# ML estimates for real and hypothetical materials (not simulated directly)

We ran ML-r2SCAN with HSE06 band edges on ScP on c-BN(110) (remark: this method failed a lab check) and found that its electron barrier is 3.02 eV.
We ran ML-RPBE on the (10-14) surface of ErZr3SnB7Ru2 (R3m) and found that its adsorption energy of H by RPBE is -0.78 eV.
We ran ML-r²SCAN on amorphous Co91P9 (remark: a learned potential made the glass) and found that its density is 8.56 g/cm³.
We ran ML-r2SCAN+U on CrSiO₂ (P2/c) and found that its predicted band gap is 0.00 eV.